{"compound": "Zr₄Ti₄GaGe", "space_group": "#139", "method": "ML-r²SCAN", "interband ε2 (5 eV)": 8.02}
{"compound": "Zr2Pd2Ag", "space_group": "I4/mmm", "method": "ML-r²SCAN", "interband ε2 (5 eV)": 11.7}
{"compound": "La₂Ir₅Cu₄", "space_group": "#69", "method": "ML-r²SCAN", "interband ε2 (5 eV)": 7.29}
{"compound": "Al₂Co₂CuGe", "space_group": "#36", "method": "ML-r²SCAN", "interband ε2 (5 eV)": 12.4}
{"compound": "Mg₁₄ZrCu", "space_group": "#187", "method": "ML-r²SCAN", "interband ε2 (5 eV)": 1.40}
{"compound": "Zn₂₁In₂AgSn₆", "space_group": "#115", "method": "ML-r²SCAN", "interband ε2 (5 eV)": 2.25}
{"compound": "Cu₂AgAu₂Co₂", "space_group": "#12", "method": "ML-r²SCAN", "interband ε2 (5 eV)": 5.43}
{"compound": "Cu₂Ga", "space_group": "#36", "method": "ML-r²SCAN", "interband ε2 (5 eV)": 7.54}
{"compound": "Sr₂ZrIr₄Ge₃", "space_group": "#115", "method": "ML-r²SCAN", "interband ε2 (5 eV)": 8.46}
{"compound": "AgNiCuGa", "space_group": "#216", "method": "ML-r²SCAN", "interband ε2 (5 eV)": 7.04}
{"compound": "V₄Rh₂PS", "space_group": "#187", "method": "ML-r²SCAN", "interband ε2 (5 eV)": 9.4}
{"compound": "OsBe₁₂", "space_group": "#139", "method": "ML-r²SCAN", "interband ε2 (5 eV)": 12.1}